These notes report only estimates from a machine-learned model of what the named methods would give, not calculations or measurements. Some random noise has been added.

This section concerns the N_Si substitutional defect at the Si(001) face beneath a layer of HfSn (remark: an idealized interface), whose minimum segregation energy (interface minus semiconductor interior, at the most favourable site) in estimated r2SCAN is about -2.6 eV.
Q: What is the estimated r2SCAN segregation energy (final minus initial energy as the dopant leaves the semiconductor interior for the best interface site) for the Ti5Si3/SiGe(001) interface with a single Ga atom replacing Si (remark: an idealized interface)? A: -0.5 eV.
When the Mg-on-Si substitution at the boundary between SiGe(110) and a film of Y3Si5 (remark: an idealized interface) is treated with estimated r2SCAN, the bulk-to-interface transfer energy (dopant energy at the best interface site minus that in the semiconductor) is -1.9 eV.
With the estimated r2SCAN functional, the best-site segregation energy for an extra Ta atom between lattice sites located at the Si(110)/Ni2Ga3 boundary (remark: an idealized interface) works out to -2.3 eV.
Property: segregation energy (final minus initial energy as the dopant leaves the semiconductor interior for the best interface site); system: one Li atom in an interstitial position where Pt2Ge meets Ge(001) (remark: an idealized interface); estimated r2SCAN value: -1.2 eV.
Next is P occupying one Si site at the buried interface of Cr (bcc)-covered Si(001) (remark: an idealized interface), where estimated r2SCAN puts the segregation energy at about -0.8 eV.
We consider an extra Hf atom between lattice sites at the interface of BeAu (relaxed from COD 1510595) on Si(111) (remark: an idealized interface), for which the estimated r2SCAN best-site segregation energy (interface minus semiconductor interior) is -1.8 eV.
Note on an interstitial Zr atom at the boundary between Si(111) and a film of In (remark: an idealized interface): best-site segregation energy with estimated r2SCAN is -2.2 eV.
Checked the estimated r2SCAN interface segregation energy for an interface between Ca and SiGe(110) containing Te occupying one Si site (remark: an idealized interface) and got about -2.35 eV.
The predicted segregation energy for a substitutional Bi atom at the interface that Si(001) forms with ScZn (remark: an idealized interface), using estimated r2SCAN, is -1.8 eV.
The estimated r2SCAN number for the interface segregation energy of the Au interstitial at the junction of ZrAg (relaxed from COD 1509569) and Si(001) (remark: an idealized interface) is -3.25 eV.
The segregation energy (minimum dopant energy over interface sites minus its energy within the semiconductor) for the La/SiGe(110) heterointerface hosting vanadium at an interstitial site (remark: an idealized interface), according to estimated r2SCAN, is -2.09 eV.
The segregation energy (dopant energy at the best interface site minus that inside the semiconductor) that estimated r2SCAN assigns to the Pd/Si(110) heterointerface hosting an extra Au atom between lattice sites (remark: an idealized interface) is -3.2 eV.
In this work, the segregation energy per dopant atom for one B atom in place of a host Si atom at the junction of LaZn (relaxed from COD 9008827) and Si(001) (remark: an idealized interface) at the estimated r2SCAN level is -0.6 eV.
Checked the estimated r2SCAN best-site segregation energy for an interstitial B atom at the plane of contact between GdSi and Ge(110) (remark: an idealized interface) and got -3.3 eV.
The table lists the estimated r2SCAN segregation energy (minimum dopant energy over interface sites minus its energy within the semiconductor) for a single C atom replacing Si at an interface site in the Sr5Si3 (relaxed from COD 8101453)/SiGe(001) stack (remark: an idealized interface) as about -0.8 eV.
Going by estimated r2SCAN, the segregation energy (best interface site versus semiconductor bulk, negative values favour pile-up) for the Pd/Si(110) heterointerface hosting the Zr interstitial (remark: an idealized interface) should be -3.2 eV.
For B on the Ge sublattice where YIn meets Ge(110) (remark: an idealized interface), the estimated r2SCAN best-site segregation energy is -1.1 eV.
